Predictions of a model fitted to DFT for possibly hypothetical materials:

Crystal	Functional	Remark	Formation energy per atom (ΔEf) [eV atom⁻¹]
melt-quenched amorphous Si0.72Al0.25Y0.03O0.93N0.62	ML-r²SCAN	a learned potential made the glass	-2.16
melt-quenched amorphous Ge28Ga14Te58	ML-r²SCAN+D3	a learned potential made the glass	-0.06
melt-quenched amorphous Si0.55Al0.27Y0.18O1.57N0.137	ML-r²SCAN	a learned potential made the glass	-2.95
melt-quenched amorphous Si0.88Ta0.12O1.301N0.506	ML-r²SCAN	a learned potential made the glass	-2.28
melt-quenched amorphous Te0.94Ti0.06O1.263N0.491	ML-r²SCAN	a learned potential made the glass	-1.18
melt-quenched amorphous Si0.94La0.06O1.532N0.292	ML-r²SCAN	a learned potential made the glass	-2.60
melt-quenched amorphous 93SiO2-7WO3 (mol%)	ML-r²SCAN	a learned potential made the glass	-2.86
amorphous Si63Mg29Ti8 oxide	ML-r²SCAN	a learned potential made the glass	-2.93
melt-quenched amorphous Ga24As15Ge14Se47	ML-r²SCAN+D3	a learned potential made the glass	-0.34
melt-quenched amorphous Ge26Sb14Si10Te50	ML-r²SCAN+D3	a learned potential made the glass	0.06
melt-quenched amorphous Ge18Ga7S68Se7	ML-r²SCAN+D3	a learned potential made the glass	-0.21
amorphous Si49Sr45Ti6 oxynitride with 10% N	ML-r²SCAN	a learned potential made the glass	-2.96